TiPt8 on α-Ga2O3(0001); ML-r²SCAN; areal energy density of the interface: 1.20 J/m²
InAlNbSe5 in P1, C on Al's site; ML-HSE06 (remark: further charges may be stable); E(+/0) - E$_{VBM}$: 0.59 eV
RaAg$_2$MnV$_2$O$_8$ in P$\bar{1}$, #2; ML-r2SCAN+U; shear modulus μ: 24.6 GPa
LiSnI3 in Cmc21, (100) surface; ML-r2SCAN+rVV10; ionization potential (IP): 6.19 eV
NaK$_2$InAs$_2$ in Ibam, #72; ML-r2SCAN+rVV10; m$_e$*: 0.154 m_e
Re in P6$_3$/mmc, #194, dilute Co impurity; ML-r²SCAN; heat of solution with respect to the pure elemental solute: 0.26 eV
Y$_3$SiS$_2$ in Immm, #71; ML-r²SCAN; electron-phonon resistivity at 300 K: 18.6 uOhm cm
a-Sc$_{0.9}$La$_{0.1}$O$_{0.91}$N$_{0.39}$/single-layer MoS$_2$; ML-r2SCAN with hybrid band edges (remark: a learned potential made the glass; this method failed a lab check); conduction band offset (insulator relative to the semiconductor): 2.47 eV
amorphous Fe77Nb9B14; ML-r²SCAN (remark: a learned potential made the glass; the modulus is about 15% above a fully relaxed glass's); modulus of elasticity: 156 GPa
Mg$_3$RhCu in Cmcm, #63, (113) face; ML-PBEsol; WF: 3.94 eV
orthorhombic PdSe$_2$(001)/orthorhombic YCuS$_2$(100); ML-r2SCAN+rVV10 with HSE06 band edges; ΔE$_v$ (film relative to the substrate): 0.83 eV
ZnAs in Pbca; ML-r2SCAN+rVV10; shear modulus μ: 44.3 GPa